Values estimated by a neural network for possibly hypothetical materials (not first-principles results)

crystal & symmetry & theory & E$_{coh}$ per atom [eV per atom] \\
\hline
trigonal Ag$_2$AlO$_2$ & P$\bar{3}$m1 & ML-r2SCAN & 4.63 \\
monoclinic PtSb$_2$S$_4$ & P2$_1$/c & ML-r²SCAN+rVV10 & 3.78 \\
monoclinic Ba$_2$GeO$_5$ & P2$_1$/m & ML-r2SCAN & 5.12 \\
La4ZrIn3 & P4/mmm & ML-r2SCAN & 3.99 \\
Hf3Re2Mn5 & Cm & ML-r2SCAN & 5.29 \\
monoclinic Cs$_2$CaP$_2$S$_6$ & C2/m & ML-r²SCAN+rVV10 & 3.89 \\
Hf16Sn31As & C2 & ML-r2SCAN & 4.59 \\
monoclinic Pd$_5$Ge & P2$_1$/m & ML-r2SCAN & 4.37 \\